* CeMnO3 [Pnma]: ML-r2SCAN+U shifted to the HSE06 gap refractive index at 589 nm 3.02